Calculated results with some random noise added

approximate DFT-HSE06 run on cubic zinc sulfide, hydrogen interstitial defect adjacent to a hydrogen interstitial defect finished: E_bind (neutral pair from neutral constituents, positive means attraction) = 3.5 eV